According to ML-r2SCAN+rVV10 shifted to the HSE06 gap, Cs2Y2ZrO6 in C2/m has a 589 nm refractive index of 1.9.
According to ML-r2SCAN+U shifted to the HSE06 gap, Y₄Mo₄O₁₁ in Imma, #74 has a 589 nm refractive index of 2.6.
At the ML-r2SCAN+rVV10 shifted to the HSE06 gap level, C₁₄H₁₆CdSe₂O₆S in C2/c, #15 shows a 589 nm refractive index of 1.9.
According to ML-r2SCAN+rVV10 shifted to the HSE06 gap, AcInGa2Cl6 in R3 has a 589 nm refractive index of 2.0.
According to ML-r2SCAN+rVV10 shifted to the HSE06 gap, Cs₂RbTl₃I₆ in C2/m, #12 has a 589 nm refractive index of 2.1.
At the ML-r2SCAN+rVV10 shifted to the HSE06 gap level, Ag2Rb5O2Br3 in I4/mmm shows a 589 nm refractive index of 1.8.
According to ML-r2SCAN shifted to the HSE06 gap, Ac₃Cu₂CIBr₂N₆ in P2₁/m, #11 has a 589 nm refractive index of 2.3.
At the ML-r2SCAN+rVV10 shifted to the HSE06 gap level, FeSe₃I₄Cl₄ in P1, #1 shows a 589 nm refractive index of 3.0.
According to ML-r2SCAN+rVV10 shifted to the HSE06 gap, C₂₀H₁₅FBr₂O₂ in P-1, #2 has a 589 nm refractive index of 1.9.
According to ML-r2SCAN shifted to the HSE06 gap, LiCe₂N₃ in Immm, #71 has a 589 nm refractive index of 3.5.
According to ML-r2SCAN shifted to the HSE06 gap, LiInW₂O₈ in P2₁2₁2₁, #19 has a 589 nm refractive index of 2.2.
According to ML-r2SCAN+rVV10 shifted to the HSE06 gap, K₂GeSnS₄ in P2/m, #10 has a 589 nm refractive index of 3.0.
According to ML-r2SCAN shifted to the HSE06 gap, UO2F2 in Pnma has a 589 nm refractive index of 1.8.
According to ML-r2SCAN+U shifted to the HSE06 gap, Ca₃Ni₂O₅ in Imm2, #44 has a 589 nm refractive index of 2.2.
According to ML-r2SCAN+rVV10 shifted to the HSE06 gap, Tb₃Sc₃C₉N₁₆O₃ in P2₁/c, #14 has a 589 nm refractive index of 2.1.
At the ML-r2SCAN+U shifted to the HSE06 gap level, Zn₃Ba₄Sb₂O₁₂ in R3c, #161 shows a 589 nm refractive index of 2.0.
At the ML-r2SCAN+U shifted to the HSE06 gap level, Co₃In(PO₄)₄ in Pm, #6 shows a 589 nm refractive index of 2.1.
According to ML-r2SCAN shifted to the HSE06 gap, InCF6 in P1 has a 589 nm refractive index of 1.5.
According to ML-r2SCAN shifted to the HSE06 gap, Ca4AsPO in I4mm has a 589 nm refractive index of 2.9.
At the ML-r2SCAN+rVV10 shifted to the HSE06 gap level, Cs₂Bi₂ZnSe₅ in Pnma, #62 shows a 589 nm refractive index of 3.4.
At the ML-r2SCAN+rVV10 shifted to the HSE06 gap level, C₇H₈Ge₂S in P2₁/c, #14 shows a 589 nm refractive index of 2.0.
At the ML-r2SCAN+U+rVV10 shifted to the HSE06 gap level, Ag₂MnCl₄ in I-42m, #121 shows a 589 nm refractive index of 1.8.
According to ML-r2SCAN+rVV10 shifted to the HSE06 gap, Zr₂I₃F₃ in P-62m, #189 has a 589 nm refractive index of 2.0.
At the ML-r2SCAN+rVV10 shifted to the HSE06 gap level, PtAs₂S₆ in C2, #5 shows a 589 nm refractive index of 3.8.
According to ML-r2SCAN+U+rVV10 shifted to the HSE06 gap, Tl3MnCl7 in P4/mbm has a 589 nm refractive index of 2.3.
According to ML-r2SCAN shifted to the HSE06 gap, NaCa4As3O12 in Im-3m has a 589 nm refractive index of 1.8.
According to ML-r2SCAN shifted to the HSE06 gap, BaZnBe2Cl8 in Cc has a 589 nm refractive index of 1.7.
According to ML-r2SCAN shifted to the HSE06 gap, K2CaCuF6 in P-3m1 has a 589 nm refractive index of 1.4.
At the ML-r2SCAN shifted to the HSE06 gap level, LiCeBe₂H₈ in P-3, #147 shows a 589 nm refractive index of 1.9.
At the ML-r2SCAN+rVV10 shifted to the HSE06 gap level, KInAs₄ in Fdd2, #43 shows a 589 nm refractive index of 3.8.
According to ML-r2SCAN+rVV10 shifted to the HSE06 gap, Cs₂NaInSb₂ in Ibam, #72 has a 589 nm refractive index of 3.6.
At the ML-r2SCAN shifted to the HSE06 gap level, BaMg(SeO₄)₂ in R-3, #148 shows a 589 nm refractive index of 1.8.